All results below come from a machine-learned surrogate that estimates what the named method would give; none is a calculation or measurement. Some random noise has been added.

We consider one vanadium atom in an interstitial position held at a monovacancy with one Sn substituted in its first shell in Si (Fd-3m), for which the estimated HSE06 capture energy (drop in energy on adding one neutral interstitial to the neutral cluster) is about 2.7 eV.
Property: total binding energy (neutral cluster relative to all its separate neutral parts, positive if bound); system: a vacant site bordered by one Te and one N in substitutional positions in Ge (Fd-3m); estimated HSE06 value: 4.14 eV.
The estimated HSE06 value of the binding energy (neutral pair relative to its separate neutral parts, positive if bound) for the nearest-neighbour pair of substitutional P on the Si site and one S atom in place of a host Ge atom in SiGe, ordered as zinc blende (the real alloy is random) is 1.23 eV.
Checked the estimated HSE06 defect-pair binding energy for Ca on the Si sublattice and Te on a host lattice site on neighbouring sites in Si (remark: all defects neutral) and got 2.62 eV.
In the estimated HSE06 description of substitutional Au on the Si site paired with the Ag interstitial at nearest-neighbour distance in SiGe, ordered as zinc blende (the real alloy is random), the binding energy (cost of moving the two defects far apart, all species neutral) is 1.4 eV.
Based on estimated HSE06, the pair binding energy (neutral charge states, negative if unbound) for a single Zr interstitial and one Ni atom in an interstitial position in adjacent positions in the Si lattice is estimated at 1.14 eV.
Applied to Pd at an interstitial site attached to the vacancy-centred Zn4V cluster in Ge, estimated HSE06 gives the incremental binding energy (separate cluster and interstitial minus the combined complex, all neutral) as 2.4 eV.
The value we adopt for the estimated HSE06 neutral complex binding energy of Na at an interstitial site and the Mg-on-Si substitution side by side in SiGe (F-43m) is about 1.7 eV.
